Estimated by a model fitted to DFT

1. tetragonal TaMoN(001)/orthorhombic FeAl₃Si₂(100): ML-estimated r2SCAN+rVV10 interfacial work of separation 1.54 J/m^2
2. Pm-3m ErMg(100) on R-3m Ba3V2O8(01-12): ML-estimated r2SCAN+rVV10 (remark: this method failed a lab check: work of separation) interfacial work of separation 1.33 J/m^2